Estimates for ideal, clean interfaces

With ML-estimated r2SCAN+rVV10, we obtain for a NaYS2(10-14)/SrTiN2(001) junction a work of separation per unit area of 1.3 J m-2. With ML-estimated r2SCAN+rVV10, we obtain for Pm-3m MgAu(111) on P6322 Ni3N(11-21) a work of separation per unit area of 2.6 J m-2. Calculations on a Cu2MgSiS4(010)/CaTe(100) junction with ML-estimated r2SCAN+rVV10 yield a work of separation per unit area of 0.4 J m-2. Calculations on a SrHfO3(010)/NaInSe2(10-14) junction with ML-estimated r2SCAN+rVV10 yield a work of separation per unit area of 1.1 J m-2. Calculations on a ZrNi3(10-10)/AlGaN2(010) [wurtzite (10-10)] junction with ML-estimated r2SCAN+rVV10 (remark: this method failed a lab check: work of separation) yield a work of separation per unit area of 3.2 J m-2. Calculations on a CaWO4(112)/SiO2(110) [I-42d] junction with ML-estimated r2SCAN+rVV10 yield a work of separation per unit area of 1.8 J m-2. Calculations on a TiC(100)/FeAl3Si2(100) junction with ML-estimated r2SCAN+rVV10 yield a work of separation per unit area of 2.2 J m-2. Calculations on a TaTe4(100)/CdO(100) junction with ML-estimated r2SCAN+rVV10 (remark: this method failed a lab check: work of separation) yield a work of separation per unit area of 0.5 J m-2. With ML-estimated r2SCAN+rVV10, we obtain for TiN(001) on Ta2B(101) (CuAl2 structure) (remark: this method has passed no lab check, and failed one on pairs that react) an interface separation energy of 3.6 J m-2. With ML-estimated r2SCAN+rVV10, we obtain for a SrHBr(001)/SrMg2As2(10-11) junction a work of separation per unit area of 0.3 J m-2. With ML-estimated r2SCAN+rVV10, we obtain for R-3m PdCoO2(01-15) on Pnma TaVO5(101) (remark: this method failed a lab check: work of separation) a work of separation per unit area of 1.4 J m-2. With ML-estimated r2SCAN+rVV10, we obtain for a NbSb2(001)/Ni3Ge(110) junction a work of separation per unit area of 4.1 J m-2. Calculations on Fm-3m Be2C(111) on P63/mmc MoTe2(0001) with ML-estimated r2SCAN+rVV10 yield a work of separation per unit area of 0.4 J m-2. With ML-estimated r2SCAN+rVV10, we obtain for an YSi(010)/La2O2Te(102) junction (remark: this method failed a lab check: work of separation) a work of separation per unit area of 1.2 J m-2. Calculations on a LiC(101)/Ba2Bi2O5(100) junction with ML-estimated r2SCAN+rVV10 yield a work of separation per unit area of 0.5 J m-2. Calculations on an AlSb(110)/ZnSnF6(11-20) junction with ML-estimated r2SCAN+rVV10 yield a work of separation per unit area of 1.1 J m-2. With ML-estimated r2SCAN+rVV10, we obtain for a NaHoS2(0001)/YPO4(100) junction a work of separation per unit area of 0.4 J m-2. With ML-estimated r2SCAN+rVV10, we obtain for a Ni2Si(100)/Hf5Te4(100) junction a work of separation per unit area of 1.7 J m-2. Calculations on a MgAl2C2(0001)/CuInO2(01-12) junction with ML-estimated r2SCAN+rVV10 yield a work of separation per unit area of 1.9 J m-2. With ML-estimated r2SCAN+rVV10, we obtain for a NbRuSb(110)/CaPtO3(110) junction a work of separation per unit area of 3.5 J m-2. With ML-estimated r2SCAN+rVV10, we obtain for a Hf(10-10)/Gd2BiO2(103) junction a work of separation per unit area of 3 J m-2. Calculations on a PtCoO2(0001)/Y2C(10-14) junction with ML-estimated r2SCAN+rVV10 yield a work of separation per unit area of 4.9 J m-2. Calculations on a Ti(0001)/PtGe2(110) junction with ML-estimated r2SCAN+rVV10 yield a work of separation per unit area of 3.5 J m-2. Calculations on Fd-3m MgAl2O4(100) on Fm-3m BaO(100) with ML-estimated r2SCAN+rVV10 yield a work of separation per unit area of 1.6 J m-2. Calculations on I4/mcm Co2B(101) on I4/mcm Ta2Si(211) with ML-estimated r2SCAN+rVV10 yield a work of separation per unit area of 4.7 J m-2. With ML-estimated r2SCAN+rVV10, we obtain for a V2C(010)/Mg4Nb2O9(0001) junction (remark: this method failed a lab check: work of separation) a work of separation per unit area of 1.9 J m-2. Calculations on a ZrSi2(001)/SrTl(100) junction with ML-estimated r2SCAN+rVV10 yield a work of separation per unit area of 1.4 J m-2. Calculations on P63/mmc TaS2(0001) on I4/mmm WSi2(101) with ML-estimated r2SCAN+rVV10 yield a work of separation per unit area of 1.1 J m-2. Calculations on P21/c Ba2TiO4(10-1) on P213 FeSi(110) with ML-estimated r2SCAN+rVV10 yield a work of separation per unit area of 1.5 J m-2. Calculations on a ZrGe(001)/TeO2(110) junction with ML-estimated r2SCAN+rVV10 (remark: this method failed a lab check: work of separation) yield a work of separation per unit area of 1.9 J m-2. Calculations on a ScAlN2(010) [wurtzite (10-10)]/Ca2SiO4(100) junction with ML-estimated r2SCAN+rVV10 yield a work of separation per unit area of 2 J m-2. With ML-estimated r2SCAN+rVV10, we obtain for a hexagonal CdS(10-10)/SnS(100) junction a work of separation per unit area of 0.4 J m-2.